Output of a DFT surrogate (not first-principles results).

According to ML-DFT (r2SCAN), NiGa$_{7}$As$_{2}$ (#139) has a reflectance at 633 nm of 64.6 %.
At the ML-DFT (r2SCAN) level, Ba$_{5}$Si$_{6}$ (#65) shows a cohesive energy (E$_{coh}$) of 3.98 eV per atom.